Estimates, from a fitted model

Columns: ML-estimated C44 [GPa]; ML-estimated energy of formation [eV/atom]; ML-estimated melting point [kelvin]
Fe0.18Mn0.82 is 120 -0.04 1400
Ni0.9977Au0.0023 is 130 -0.01 1700
MgHg4Te2Se3 is 15 -0.40 1000
MgPt is 73 -0.80 2000
F2 is 1.7 -0.22 78
Cs3Sn3Pt is 9 -0.49 870
HoIr3 [Pm-3m, no. 221] is 73 -0.58 2300
Ta4Ni4B7 [I4/mmm, no. 139] is 190 -0.64 2300